Estimates, from a fitted model

# ML-estimated lattice part of the thermal conductivity [W/(m K)]; ML-estimated shear modulus G [GPa]
SnTe3P, 0.70 12.0
Au1 Nd1 P1, 2.91 46.5
As2 Au2 Rh1, 2.15 37.8
NdSiGa5, 2.59 36.7
CrGeS3, 6.2 25.1
Bi1 Cu1 Mn1 O1, 2.09 20.4
Yb0.846Gd0.094Fe4Sb12.07, 1.20 53
CoSi0.7Ge0.3, 6.4 104